Machine-learning estimates

1L ZrS3/TaC(100) | ML-r2SCAN+rVV10 | unrelaxed work of separation 0.8 J/m²
yttrium oxide in Ia-3, No. 206, substitutional cobalt on the yttrium site | ML-r2SCAN with HSE06 band edges (remark: further charges may be stable) | transition level above valence band (+1/0) 1.4 eV